Machine-learning estimates, not calculations

film of tetragonal BaCu₂O₂ (100) on rhombohedral Bi₂Te₃ (0001) by surrogate r²SCAN+rVV10 -> interface separation energy 0.55 J m-2
film of tetragonal Nb₅Si₃ (100) on hexagonal Re (0001) by surrogate r²SCAN+rVV10 -> interface separation energy 4.5 J m-2
film of tetragonal Sn (101) on tetragonal LaOF (100) by surrogate r²SCAN+rVV10 (remark: this method failed a lab check: work of separation) -> interface separation energy 0.66 J m-2
film of cubic LaSe (100) on orthorhombic FeAl₃Si₂ (100) by surrogate r²SCAN+rVV10 -> interface separation energy 1.33 J m-2
film of CsCl-type YbIn (100) on fcc Al (111) by surrogate r²SCAN+rVV10 -> interface separation energy 1.92 J m-2
Fm-3m Ca(111) on C2/c MgGeO3(11-1) by surrogate r²SCAN+rVV10 (remark: this method failed a lab check: work of separation) -> interface separation energy 2.36 J m-2
film of cubic ZnS (111)B on rhombohedral MgAl₂Se₄ (0001) by surrogate r²SCAN+rVV10 -> interface separation energy 0.26 J m-2
P-31m PbSb2O6(10-12) on Ibam SiS2(010) by surrogate r²SCAN+rVV10 -> interface separation energy 0.32 J m-2
P63/mmc PtSn(10-10) on Fd-3m Si(111) by surrogate r²SCAN+rVV10 (remark: this method failed a lab check: work of separation) -> interface separation energy 2.06 J m-2
film of orthorhombic Pd₃Te₂ (010) on L21 Co₂FeAl (100) by surrogate r²SCAN+rVV10 -> interface separation energy 3.42 J m-2
film of B2 TiTc (110) on cubic ZnSe₂ (110) by surrogate r²SCAN+rVV10 (remark: this method failed a lab check: work of separation) -> interface separation energy 3.08 J m-2
film of cubic ZrRh₃ (100) on tetragonal Bi₂O₂Te (101) by surrogate r²SCAN+rVV10 (remark: this method failed a lab check: work of separation) -> interface separation energy 2.42 J m-2
film of rhombohedral Ti₈C₅ (011̄2) on monoclinic TiO (201̄) by surrogate r²SCAN+rVV10 -> interface separation energy 2.22 J m-2
film of cubic VH₂ (110) on trigonal AgScSe₂ (101̄0) by surrogate r²SCAN+rVV10 (remark: this method failed a lab check: work of separation) -> interface separation energy 1.23 J m-2
film of A15 Nb₃Te (110) on tetragonal Ca₂ZnN₂ (001) by surrogate r²SCAN+rVV10 (remark: this method failed a lab check: work of separation) -> interface separation energy 2.23 J m-2
film of sillenite Bi₁₂GeO₂₀ (100) on tetragonal TlAlF₄ (001) by surrogate r²SCAN+rVV10 -> interface separation energy 0.42 J m-2